Estimates for ideal, clean interfaces

Calculations on Os(0001)/Re-terminated rhenium diboride-type ReB2(0001) with ML-r2SCAN+rVV10 (remark: this method has passed no lab check, and failed one on pairs that react) yield an interface separation energy of 6.7 J/m².